Ga1 Ge2 Sb1 [R-3m] by ML-r2SCAN+rVV10 => estimated bandgap 0.00 eV